nickel zinc arsenide Ni9ZnAs2 [I4/mmm], (001) surface plane by ML-RPBE => adsorption energy of H by RPBE -0.54 eV
Pt2TeSe4 [Pm] by ML-DFT-HSE06 => estimated band gap 0.00 eV
intermetallic VAl3 [Pm-3m] by ML-DFT-r2SCAN => formation energy -0.27 eV/atom
CaBi2ZrS6 [P-3m1], neutral S vacancy, S-rich by ML-r2SCAN+rVV10 => formation energy 2.15 eV
Ni8Mn3Zn(PO4)6 [P1] by ML-r2SCAN+U => shear modulus 54 GPa
amorphous gallium-silicon-boron-selenium (19 at.% Ga, 15 at.% Si, 28 at.% B and 38 at.% Se) by ML-DFT-r2SCAN (remark: a learned potential made the glass) => static dielectric constant 12.3
Ca5Ac2 [I4/mmm], (101) surface by ML-DFT-r2SCAN => surface energy 0.58 J/m2
Li2MgZr3Nb6N24 [P4/nmm] by ML-DFT-r2SCAN => estimated band gap 0.00 eV
amorphous Zr84Ge16 oxide by ML-r2SCAN with HSE06's shift (remark: a learned potential made the glass; this method failed a lab check) => estimated Tauc gap 5.12 eV
intermetallic Ir2Ga2Zn(001) slab [I4/mmm] by ML-RPBE => adsorption energy of CO by RPBE -0.33 eV
Hf4PN2 [Cmcm] by ML-DFT-r2SCAN => estimated band gap 0.00 eV
Zr8Zn15In2Ga9Ge6 [Pmmm] by ML-DFT-r2SCAN => plasma frequency 3.88 eV
Zn0.875Cd0.125O/AlN heterostructure, strained to ZnO (10−10) by ML-HSE06 with spin–orbit coupling (remark: this method failed a lab check) => electron barrier from the first layer into the second 1.71 eV
orthorhombic CsS(011)/rhombohedral MoS2(0001) heterointerface by ML-r2SCAN+rVV10 with HSE06 band edges => valence offset (film less substrate) 0.73 eV
manganese cobalt arsenide MnCo2As [I-4m2], (001) surface plane by ML-DFT-r2SCAN => surface energy 0.99 J/m2
Sc8Fe2Al [C2/m] by ML-DFT-r2SCAN => plasma frequency 1.47 eV